A chromium substitutional on niobium in Nb₂O₅ (diniobium pentoxide) (#12) was studied in ML-r²SCAN with HSE06 band edges (remark: further charges may be stable), where its acceptor level (-/0) above Ev equals 2.3 eV.

the ordered Ca₀.₃₇₅Ba₀.₆₂₅F₂ (11-21) surface (#174) was studied in ML-r²SCAN+rVV10, where its surface energy σ equals 0.7 J m⁻².

Within ML-r2SCAN meta-GGA, amorphous SiO2/HfO2 with an oxide layer of 75% Dy and 25% Po (remark: a learned potential made the glass; this method failed a lab check; the HfO2 is largely crystalline) is found to have a gate threshold voltage shift of -0.68 V.

Within ML-r2SCAN meta-GGA, Y₃Zn₃Ag₄Bi₃As₁₂ (#11) is found to have a bulk modulus K of 66 GPa.